# Output of a DFT surrogate for known or invented materials (not calculations)

Calculations on the DyCl3(001)/SnO2(100) heterojunction, fit 2 with ML-r2SCAN+rVV10 with HSE06 band edges (remark: 4f levels left out) yield a valence-band edge of the film above that of the substrate of 1.04 eV.

Calculations on the MgBe2N2(0001)/GaSe(0001) [P63/mmc] heterojunction with ML-r2SCAN+rVV10 with HSE06 band edges yield a valence-band edge of the film above that of the substrate of 0.30 eV.

Calculations on the Sr2In2O5(100)/hexagonal Si3N4(10-10) heterojunction with ML-r2SCAN+rVV10 with HSE06 band edges yield a valence-band edge of the film above that of the substrate of 0.56 eV.

With ML-r2SCAN+rVV10 with HSE06 band edges, we obtain for the TeO2(110)/SiO2(100) [P41212] heterojunction, fit 2 a valence-band edge of the film above that of the substrate of 1.83 eV.

Calculations on the HgCdTe2(001) [zincblende (100)]/Ba2PCl(10-14) heterojunction with ML-r2SCAN+rVV10 with HSE06 band edges yield a valence-band edge of the film above that of the substrate of -0.06 eV.

Calculations on the SrSe(100)/SnF4(001) heterojunction, fit 2 with ML-r2SCAN+rVV10 with HSE06 band edges yield a valence-band edge of the film above that of the substrate of 5.40 eV.

Calculations on the RbTbS2(0001)/InSb(111)A heterojunction with ML-r2SCAN+rVV10 with HSE06 band edges (remark: 4f levels left out) yield a valence-band edge of the film above that of the substrate of 0.12 eV.

Calculations on the trigonal Si3N4(10-10)/Tm2O2S(01-11) heterojunction with ML-r2SCAN+rVV10 with HSE06 band edges (remark: 4f levels left out) yield a valence-band edge of the film above that of the substrate of 0.09 eV.